Estimates, from a fitted model

At 300 K, LiSc(IO3)4 has an ML-estimated band gap energy of 4.0 eV.
Q: What is the ML-estimated E_g of NaCuSeF?
A: 1.54 eV.
Key facts about Ce4N2Se3
• ML-estimated formation enthalpy: -2.06 eV/at.
We take the ML-estimated Debye temperature θ_D of RbNiI3 (P63/mmc) to be 98.7 kelvin.
Here, H3IO5 has an ML-estimated shear modulus of 17.5 GPa.
In the case of TiIn2Ir3 (P6/mmm), the room-temperature ML-estimated Debye temperature Θ_D is 268 kelvins.
Chapter 3 focuses on Zn6SnP8O28, with an ML-estimated static dielectric constant of 8.5.
Summary
Ti0.6Zr0.4O2
ML-estimated bulk modulus K: 158 GPa
Update: C0.25O0.75 ML-estimated band gap is 4.1 eV.
For comparison, Cu0.27Li0.18Ag0.5InTe2 has an ML-estimated thermal conductivity k of 1.46 W/m·K.
One useful number: Ni0.61Ru0.39 has an ML-estimated C11 of 366 GPa.
At ambient conditions the ML-estimated Poisson's ratio of Ce0.98Pr0.02 is 0.21.